Surrogate-model predictions (not simulated directly):

* La6MnZn5Co (space group P-3m1): ML-r2SCAN meta-GGA reflectivity (650 nm) 58 %
* β-ZrMo2O8: ML-r2SCAN shifted to the HSE06 gap direct optical absorption onset E_onset at 10 μm⁻¹ 4.8 eV
* Y2Zn6Cd6Hg3Se19 (space group P-1), (10-2) surface, from the bulk band edges: ML-HSE06 hybrid DFT EA 4.5 eV
* Pd3Al (space group Pm-3m): ML-r2SCAN meta-GGA total magnetic moment per atom 0.00 μB/atom
* K2RhO3 (space group Immm, no. 71): ML-r2SCAN meta-GGA ε_1 at 633 nm 3
* AgErO2 (space group P63/mmc): ML-r2SCAN with spin–orbit coupling SOC-induced valence-band spin splitting 0.0 meV
* Mg3GeWO8 (space group I4122), (110) surface: ML-r2SCAN meta-GGA predicted surface band gap 3.5 eV
* CuNi2WO6 (space group P1): ML-r2SCAN+U and HSE06 thin-film piezo coefficient e31f (max.) 1.5 C m⁻²
* CrFe2GeN (space group I4/mcm): ML-r2SCAN meta-GGA elastic constant C66 71 GPa
* Ni3CoSe6 (space group R3, no. 146): ML-r2SCAN meta-GGA current spin polarization 67 %
* Sc2Hf6Ti (space group C2/m): ML-r2SCAN meta-GGA ε_2^inter(0.5 eV) 70
* Pt(001)–Ti-terminated Ti2SnC(0001) interface: ML-r2SCAN+rVV10 (remark: this method failed a lab check) contact angle θ 0 degrees
* Fe5H12CdCl3N (space group Cc, no. 9): ML-r2SCAN+rVV10 energy distance from the lowest conduction band to the next 0.0 eV
* LaYFe2 (space group Amm2, no. 38): ML-r2SCAN meta-GGA T_vis of a 10 nm film 23 %
* Rb3Sr4Hg3H3F27 (space group P-1, no. 2): ML-r2SCAN with spin–orbit coupling conduction-band spin splitting 0 meV
* ScCoAl2 (space group Pnma, no. 62): ML-r2SCAN meta-GGA hyperbolic spectral bandwidth Δ(ħω) 0.00 eV